Estimated by a model fitted to DFT

surrogate r2SCAN gives migration of the N(Si)–Va(Si) pair in 4H-SiC (q=+2) a migration barrier of 6.59 eV.
ML-HSE06 gives migration of the Be(Zn)–Va(Zn) pair in zinc blende ZnTe (q=-2) a migration barrier of 1.48 eV.